# Properties predicted by machine learning for real and hypothetical materials (not first-principles results)

| Crystal | Method | Remark | Average bond length [angstrom] |
|---|---|---|---|
| melt-quenched amorphous indium-germanium-tellurium (6 at.% In, 31 at.% Ge and 63 at.% Te) | ML-r2SCAN+rVV10 | a learned potential made the glass | 2.73 |
| amorphous aluminum silicon oxynitride (Al0.74Si0.26O0.445N0.79) | ML-r2SCAN+rVV10 | a learned potential made the glass | 1.83 |
| melt-quenched amorphous cadmium-germanium-carbon (26 at.% Cd, 32 at.% Ge and 42 at.% C, ρ = 2.415 g/cm³) | ML-r2SCAN+rVV10 | a learned potential made the glass | 2.16 |
| amorphous iron-tantalum-hafnium-silicon (41 at.% Fe, 21 at.% Ta, 6 at.% Hf and 32 at.% Si) | ML-r²SCAN | a learned potential made the glass | 2.69 |
| amorphous nickel-tungsten-lanthanum (46 at.% Ni, 28 at.% W and 26 at.% La) | ML-r²SCAN | a learned potential made the glass | 2.92 |
| melt-quenched amorphous In-Sn-Si-O (cation ratio In:Sn:Si = 51:26:23) | ML-r2SCAN+rVV10 | a learned potential made the glass | 2.04 |
| amorphous Si59C30H11 at 2.238 g/cm³ | ML-r2SCAN+rVV10 | a learned potential made the glass | 2.06 |
| melt-quenched amorphous phosphorus-hydrogen (67 at.% P and 33 at.% H, ρ = 1.790 g/cm³) | ML-r2SCAN+rVV10 | a learned potential made the glass | 2.27 |
| melt-quenched amorphous Zr23.8Y7.4Hf6O47.1N15.7 | ML-r2SCAN+rVV10 | a learned potential made the glass | 2.18 |
| amorphous nickel-tantalum-boron (86 at.% Ni, 7 at.% Ta and 7 at.% B) | ML-r²SCAN | a learned potential made the glass | 2.46 |
| amorphous iron-gallium-molybdenum-boron (51 at.% Fe, 29 at.% Ga, 6 at.% Mo and 14 at.% B) | ML-r²SCAN | a learned potential made the glass | 2.55 |
| amorphous Si60Al22B18 oxide | ML-r2SCAN+rVV10 | a learned potential made the glass | 1.61 |